Estimated by a model fitted to DFT

According to surrogate r2SCAN+rVV10, a hexagonal Pt<sub>2</sub>B(0001)/rhombohedral NaYS<sub>2</sub>(0001) junction (remark: this method failed a lab check: work of separation) has an ideal work of separation of 0.62 J m-2.

At the surrogate r2SCAN+rVV10 level, a rhombohedral MgPdF<sub>6</sub>(01-12)/layered perovskite Ca<sub>3</sub>Ti<sub>2</sub>O<sub>7</sub>(110) junction shows an ideal work of separation of 1.21 J m-2.

According to surrogate r2SCAN+rVV10, a t-HfO<sub>2</sub>(001)/monoclinic ScTaO<sub>4</sub>(010) junction has an ideal work of separation of 2.2 J m-2.

At the surrogate r2SCAN+rVV10 level, P-31c Ti3O(0001) on Cmce Ga(001) shows an ideal work of separation of 3.47 J m-2.

According to surrogate r2SCAN+rVV10, a trigonal Sc<sub>2</sub>C(0001)/CsCl-type PrMg(100) junction has an ideal work of separation of 1.78 J m-2.

At the surrogate r2SCAN+rVV10 level, a zinc-blende AgI(110)/cubic PtP<sub>2</sub>(110) junction shows an ideal work of separation of 0.67 J m-2.

At the surrogate r2SCAN+rVV10 level, a cubic Si(110)/rhombohedral Bi<sub>2</sub>Te<sub>2</sub>S(0001) junction shows an ideal work of separation of 0.38 J m-2.

According to surrogate r2SCAN+rVV10, a tetragonal MnIr(112)/hexagonal Mo<sub>2</sub>GaC(10-10) junction has an ideal work of separation of 3 J m-2.

At the surrogate r2SCAN+rVV10 level, a hexagonal La(0001)/monoclinic La<sub>2</sub>SiO<sub>5</sub>(10-1) junction (remark: this method failed a lab check: work of separation) shows an ideal work of separation of 1.14 J m-2.

At the surrogate r2SCAN+rVV10 level, R-3c LaAlO3(10-14) on R-3m RbErO2(10-14) shows an ideal work of separation of 1.14 J m-2.

According to surrogate r2SCAN+rVV10, a cubic ScPt(110)/cubic SrF<sub>2</sub>(110) junction (remark: this method failed a lab check: work of separation) has an ideal work of separation of 0.78 J m-2.

At the surrogate r2SCAN+rVV10 level, CuAu(101) bonded to B-terminated AlB<sub>2</sub>(0001) (aluminium diboride structure) (remark: this method has passed no lab check, and failed one on pairs that react) shows an ideal work of separation of 2.35 J m-2.

According to surrogate r2SCAN+rVV10, a face-centered cubic Pb(100)/trigonal PtSe<sub>2</sub>(0001) junction has an ideal work of separation of 0.58 J m-2.

At the surrogate r2SCAN+rVV10 level, an orthorhombic CuTe(001)/MoSi2-type OsAl<sub>2</sub>(110) junction (remark: this method failed a lab check: work of separation) shows an ideal work of separation of 1.41 J m-2.

According to surrogate r2SCAN+rVV10, Pm-3m CoGa(111) on I4/mmm Pr2O2Te(101) (remark: this method failed a lab check: work of separation) has an ideal work of separation of 1.68 J m-2.

According to surrogate r2SCAN+rVV10, Cmcm InI(010) on P42/mnm ZnSb2O6(100) has an ideal work of separation of 0.6 J m-2.